Surrogate-model predictions

Crystal; Symmetry; Case; Method; Result
α-Ge; -; single Li interstitial immediately neighbouring a single S atom replacing Ge; surrogate HSE06; binding energy (positive if they attract) (between neutral defects) 0.61 eV
monoclinic HfO2; -; nearest-neighbour pair of one Mn atom in an interstitial position and K at an interstitial site; estimated HSE06; binding energy (attraction positive) for K_i(+1) + Mn_i(+1) → K_i–Mn_i(+2) -0.02 eV
zinc-blende GaAs; -; complex of substitutional Li on the Ga sublattice and a C_i interstitial; surrogate HSE06; E_B (neutral) 1.99 eV
quartz (SiO2); P3221; C occupying one Si site with Sr substituting for Si as its nearest neighbour; estimated HSE06; charge-conserving binding energy for C_Si(0) + Sr_Si(+1) → C_Si–Sr_Si(+1) 1.99 eV
alpha-quartz GeO2; P3121; one Ta atom in place of a host Ge atom as a nearest neighbour of Zr on the Ge sublattice; estimated HSE06; binding energy (Fermi level at the host's own trapped hole's level) -0.02 eV
baddeleyite (ZrO2); -; S in place of one O atom next to a Si_Zr substitution; ML-estimated HSE06; binding energy (positive if they attract) (Fermi level at the conduction band's bottom) 0.79 eV
fluorite CeO2; -; Ce vacancy with the Y_Ce substitutional defect as its nearest neighbour; ML-HSE06; energy gain upon Y_Ce(-1) + v_Ce(-4) → Y_Ce–v_Ce(-5) -0.23 eV
hexagonal La2O3; P-3m1; Si in place of one La atom beside Re at a La site; ML-HSE06; binding energy of the complex formed via Re_La(+3) + Si_La(+1) → Re_La–Si_La(+4) 0.45 eV
wurtzite GaN; -; F_N-Y_Ga complex; ML-predicted HSE06; Fermi-level-dependent binding energy at the conduction band's bottom 0.8 eV
cubic Y2O3; Ia-3; oxygen in place of one yttrium atom paired with a copper interstitial; surrogate HSE06; fixed-charge binding energy for O_Y(+1) + Cu_i(+1) → O_Y–Cu_i(+2) 0.99 eV
4H-SiC; -; nearest-neighbor pair of a P atom occupying a C site and Ag at a C site; ML-predicted HSE06; pair binding energy (Ag_C(-1) + P_C(+1) → Ag_C–P_C(0)) 0.58 eV
InGaZnO4; P2/m; W_Ga-Y_Zn pair, an ordered alloy; ML-predicted HSE06; fixed-charge binding energy for W_Ga(+2) + Y_Zn(+1) → W_Ga–Y_Zn(+3) -0.5 eV
zinc-blende InP; -; complex of Zr replacing an In atom and a F atom at an interstitial site; ML-estimated HSE06; binding energy of the +2 complex 0.07 eV
hafnon, HfSiO4; -; Ga_Si-Zn_Si complex; ML-HSE06; neutral-state association energy 0.61 eV
In0.5Ga0.5As, with In and Ga in alternate (001) planes (the real alloy is mostly random); -; F on As's site next to Sc on Ga's site; surrogate HSE06; binding energy (positive if they attract) (Fermi level at mid-gap) 0.62 eV
β-Ga2O3; C2/m; V_O vacancy beside barium at a gallium site; ML-estimated HSE06; binding energy for Ba_Ga(-1) + v_O(0) → Ba_Ga–v_O(-1) 0.79 eV
wurtzite AlN; -; substitutional Sn on the Al site paired with a single Na interstitial at nearest-neighbour distance; surrogate HSE06; complex binding energy, Sn_Al(+1) + Na_i(+1) → Sn_Al–Na_i(+2) -0.5 eV
diamond; -; first-neighbour pair formed by substitutional B on the C site and substitutional Zn on the C site; ML-estimated HSE06; binding energy (positive if they attract) (Fermi level at the valence band's top) 2.53 eV
bixbyite Sc2O3; -; Ge substituting for Sc adjacent to a single I atom replacing O; ML-HSE06; stabilization energy of the pair in Ge_Sc(-1) + I_O(+1) → Ge_Sc–I_O(0) 1.28 eV
rutile TiO2; P42/mnm; Mg on Ti's site next to interstitial Fe; ML-estimated HSE06; binding energy (positive if they attract) (Mg_Ti(-2) + Fe_i(+2) → Mg_Ti–Fe_i(0)) 0.48 eV
zinc-blende SiGe; F-43m; B-on-Si substitution paired with Sc on the Si sublattice at nearest-neighbour distance, an ordered alloy; estimated HSE06; equilibrium binding energy at the valence band's top -0.18 eV
α-Al2O3; -; Fe on Al's site next to La on Al's site; ML-estimated HSE06; association energy for Fe_Al(+1) + La_Al(+1) → Fe_Al–La_Al(+2) 0.39 eV
wurtzite ZnO; -; Cr_i defect adjacent to one Cl atom in an interstitial position; estimated HSE06; energy released by the reaction Cl_i(+1) + Cr_i(+2) → Cl_i–Cr_i(+3) -0.71 eV
bulk 2H-MoS2; -; Ca_Mo-Fe_i complex; ML-estimated HSE06; neutral-state association energy 2.86 eV